Pb3S2Cl2 [C2/c] | ML-r²SCAN shifted to the HSE06 gap | refractive index in the long-wavelength limit 2.64
Ca2Ga2Ge [C2/m] | ML-r2SCAN | luminous transmittance T_lum for a 10 nm thin film 23.3 %
Y2AlCrS6 [R3] | ML-r2SCAN | electron effective mass in the ab plane 2.11 m0
Al3RhSi2 [P4/mmm] | ML-r2SCAN | average sound velocity 3.79 km/s
SnSeS2 [C2/c] | ML-r²SCAN+rVV10 shifted to the HSE06 gap | predicted onset–gap separation (E_onset − E_gap) 0.362 eV
PdInSi [F-43m] | ML-r2SCAN | interband contribution to ε_2 at 5 eV 6.66
La4I8BrF3 [Cc] | ML-HSE06 | predicted E_g (with SOC) 3.38 eV
Sc3BeAlIn4Se13 [C2/m] | ML-r²SCAN and r²SCAN+rVV10 | reflectance R (hν < E_g) 0.221
Nb19NiTe24IrPb3 [P-3] | ML-r2SCAN | opaque-surface solar absorptance α_sol 54.2 %
BaAl2SiO6 [R32] | ML-r²SCAN shifted to the HSE06 gap | RI at 589 nm 1.63
Ac5AgSi2 [I4/mcm] | ML-r2SCAN | interband contribution to ε_2 at 1 eV 40.0
LaGa3Se6 [Pmma] | ML-r2SCAN | dimensionless Fröhlich coupling strength for electrons 1.15